Source of all values: a machine-learned model estimating the named method's output, not calculations or measurements. Some random noise has been added.

Applied to an interface holding 11.2 Si atoms per square nanometre between Sb(0001) and MoO2(010) (remark: not checked against measurements), ML-r2SCAN meta-GGA gives the relaxed adhesion energy (work per area to split the interface, minimized over which surface keeps the impurity) as 0.19 J/m^2.
Note on a Cu interstitial complexed with a Cr substitutional on Cu in cuprite Cu2O: binding energy for neutral pair from neutral constituents (> 0 is attractive) with ML-HSE06 hybrid DFT is about 0.9 eV.
Checked the ML-HSE06 hybrid DFT E_bind (neutral defects, energy cost of separating the pair) for the Li interstitial neighboring interstitial Mo in molybdenite (MoS2) (P63/mmc) and got about 0.6 eV.
The predicted binding energy of the complex for neutral defects (positive = bound) for Au on Si's site next to Li on Si's site in 3C-SiC (F-43m), using ML-HSE06 hybrid DFT, is about 0.53 eV.
The short answer is that the ML-r2SCAN+rVV10 work of separation (relaxed separated slabs minus the joined interface, per unit area, with the impurity on its preferred side) for Cu(111) on B-terminated NbB2(0001) with 0.38 ML of C trapped beneath the film (remark: this method has passed no lab check, and failed one on pairs that react) is 1.92 J/m^2.
This section concerns the (Hf(Cd)–Sc(i)) defect complex in zinc blende cadmium(II) telluride (F-43m, No. 216), whose binding energy of the complex (positive if bound) for neutral pair from neutral constituents in ML-HSE06 hybrid DFT is 0.33 eV.
The ML-HSE06 hybrid DFT number for the association energy (positive if bound) for neutral pair from neutral constituents of the strontium–tungsten complex (Sr_{Si}–W_{Ge}) in zinc-blende Si0.5Ge0.5 (F-43m, ordered mixed crystal) is 1.96 eV.
Based on ML-r2SCAN meta-GGA, the segregation energy (energy change on moving the dopant from inside the semiconductor to its most stable interface site) for the In_Si substitutional defect at the plane of contact between CaGe2 and Si(111) (remark: an idealized interface) is estimated at -0.8 eV.
